Estimates, from a fitted model

For each compound: ML-estimated compression modulus [GPa]; ML-estimated formation enthalpy [eV/atom]; ML-estimated shear modulus μ [GPa]
Sr2InAsS6 is 40.6, -1.2, 20
GaTb4O6(OH)3 is 122, -2.9, 55
Mg0.75Cd0.25B2H8 is 20.3, -0.11, 9
Ca3Bi2 is 38.3, -1.0, 20
Nb2SbGe is 144, -0.44, 74
Ca0.99Sr0.01CO3 is 70, -2.5, 34
As4H4NClO6 is 25.0, -1.0, 14
Re0.07Mo0.93B2 is 299, -0.42, 200
LiSrAlN2 is 107, -1.1, 75
Cs6SnCl8 is 12.6, -2.0, 5.9
Ti3Al0.25Zn0.75CN is 180, -1.1, 120
NNb3Pd2 (P4132) is 260, -0.63, 90
YO12 is 17.7, -0.53, 11
Ba2CeReO6 is 139, -2.9, 54
CuCo1.5Fe0.5S3 is 94, -0.53, 37
Li5Al3Se7 is 33.7, -1.3, 17